Estimates, from a fitted model

# ML-estimated polycrystalline bulk modulus [GPa]; ML-estimated characteristic Debye temperature [kelvins]; ML-estimated formation enthalpy per atom [eV/at.]; ML-estimated atomic volume [Å³]
Na2CoInF7 | 56, 355, -2.70, 13.28
terbium(III) selenide | 75, 239, -2.11, 24.7
K2Be2SiO7 | 63, 494, -2.33, 12.71
Nb2Ge2Ag3 | 135, 259, -0.16, 16.85
RbEu(CoAs)4 | 46.9, 236, -0.54, 19.02
Tb2P | 74, 280, -1.22, 24.5
Ce2Pd1.67Rh1.33 | 107, 181, -0.82, 20.3
Nb2Pt (I4/mcm) | 246, 319, -0.41, 16.97